ML-HSE06 + SOC gives the AlSb0.9375As0.0625/In0.625Al0.25Ga0.125As0.5625Sb0.4375 heterojunction (substrate: InAs(001)) (remark: this method failed a lab check) a conduction-band edge of In0.625Al0.25Ga0.125As0.5625Sb0.4375 above that of AlAs0.0625Sb0.9375 of -0.81 eV. ML-r2SCAN+rVV10 with HSE06 band edges predicts that the Ag(110)/ZrMo2O8(001) contact (remark: this method failed a lab check) has an n-type barrier height of 0.30 eV. ML-DFT-r2SCAN predicts that MnCo12NiPt9 (P-31m) has an incompressibility of 217 GPa. ML-DFT-r2SCAN gives La2Y3Mg2 (No. 65) an E_f of -0.02 eV atom⁻¹.